README: all listed values are machine-learned estimates of what the stated method would give and should not be cited as calculations or measurements. Some random noise has been added.

Based on ML-estimated r2SCAN+rVV10, the relaxed adhesion energy (work per area to split the interface, minimized over which surface keeps the impurity) for the Cu3Au(111)-on-rutile-type IrO2(101) interface carrying B at a dose of 3.1e14 cm^-2 (remark: this method has passed no lab check, and failed one on pairs that react) is estimated at about 2.1 J/m2.
Using ML-estimated HSE06, we find that the defect binding energy (pair and separate parts all uncharged, positive means bound) for the nearest-neighbour configuration of the Pt_i defect and one Ca atom in place of a host Y atom in Y2O3 is about 3.9 eV.
For the complex binding energy (sum of the two neutral formation energies minus that of the neutral pair) of the F_i defect adjacent to Cr at an interstitial site in ZnTe, ML-estimated HSE06 yields 2.1 eV.
The ML-estimated HSE06 data give the pair binding strength (energy by which the neutral pair lies below its separate neutral constituents) for the first-neighbour pair formed by a single N atom replacing O and an interstitial Hf atom in zircon, ZrSiO4 as 5.9 eV.
This section concerns interstitial O as a nearest neighbour of a single Au interstitial in Y2O3 (remark: all defects neutral), whose defect-defect binding energy in ML-estimated HSE06 is 1.4 eV.
We consider Co on SiGe(110) with the Be_Si substitutional defect at the interface (remark: an idealized interface), for which the ML-estimated r2SCAN segregation energy (negative when the best interface site is more stable than a site inside the semiconductor) is -1.39 eV.
When Sb on the Ge sublattice immediately neighbouring one S atom in an interstitial position in GeO2 (P42/mnm) is treated with ML-estimated HSE06, the pair binding energy (neutral charge states, negative if unbound) is 1.7 eV.
If ML-estimated r2SCAN is used for an interstitial Al atom at the buried interface of amorphous Hf0.7Ga0.3O1.85-covered SiGe3(001) (remark: an idealized interface; a learned potential made the glass), the resulting segregation energy (minimum dopant energy over interface sites minus its energy within the semiconductor) is -5.1 eV.
